compound; theory; remark; conduction band offset E_c(second layer) − E_c(first layer) [eV]
Cd0.5625Zn0.4375Se/Zn0.25Mg0.75Se0.75Te0.25 heterojunction, strained to InAs (001); ML-HSE06 with spin–orbit coupling; this method failed a lab check; 0.85
Ga0.25In0.75As/indium phosphide heterojunction, strained to GaAs (001); ML-HSE06 with spin–orbit coupling; this method failed a lab check; 0.39
In0.1875Ga0.8125As0.5625P0.4375/GaSb0.4375P0.5625 heterojunction, strained to Si0.25Ge0.75 (001); ML-HSE06 with spin–orbit coupling; this method failed a lab check; 0.25
In0.1875Ga0.8125As0.25Sb0.75/Cd0.5Hg0.5S heterojunction, strained to InP (001); ML-HSE06 with spin–orbit coupling; this method failed a lab check; -0.84
Al0.625Ga0.375As0.125P0.875/Al0.5Ga0.5As0.1875P0.8125 heterojunction, strained to GaP (001); ML-HSE06 with spin–orbit coupling; this method failed a lab check; 0.08
InP/Hg0.5625Mg0.4375S on Zn0.75Cd0.25Se(001); ML-HSE06 with spin–orbit coupling; this method failed a lab check; -0.47
Ga0.625Al0.375Sb/In0.375Ga0.625P0.375Sb0.625 heterojunction, strained to InP (001); ML-HSE06 with spin–orbit coupling; this method failed a lab check; -0.37
CdTe/Hg0.6875Cd0.125Mg0.1875Te on CdTe(001); ML-HSE06 with spin–orbit coupling; this method failed a lab check; -0.65
In0.25Al0.3125Ga0.4375N/Zn0.875Mg0.125O heterojunction, strained to Cd0.25Zn0.75O (0001); ML-HSE06 with spin–orbit coupling; this method failed a lab check; 0.07
Ge0.3125Si0.6875/Sn0.0625Si0.9375 heterojunction, strained to Si0.25Ge0.75 (110); ML-HSE06 with spin–orbit coupling; this method failed a lab check; -0.12
GaP0.3125As0.6875/Ga0.875Al0.125As heterojunction, strained to MgS (110); ML-HSE06 with spin–orbit coupling; this method failed a lab check; -0.02
Ge0.90625Si0.09375/Zn0.6875Hg0.3125S heterojunction, strained to Si0.75Ge0.25 (001); ML-HSE06 with spin–orbit coupling; this method failed a lab check; -0.44
Ge0.1875Si0.8125/In0.5Ga0.5As0.5625P0.4375 heterojunction, strained to GaAs (110); ML-HSE06 with spin–orbit coupling; this method failed a lab check; 0.23
In0.375Ga0.625As/Zn0.5625Cd0.3125Mg0.125S0.3125Se0.4375Te0.25 on In0.375Al0.625As(001); ML-HSE06 with spin–orbit coupling; this method failed a lab check; 0.42
Sn0.03125Si0.96875/In0.5625Al0.3125Ga0.125As0.8125Sb0.1875 heterojunction, strained to Ge (110); ML-HSE06 with spin–orbit coupling; this method failed a lab check; 0.16
In0.8125Al0.1875P/Cd0.125Mg0.875S on InP(110); ML-HSE06 with spin–orbit coupling; this method failed a lab check; 0.38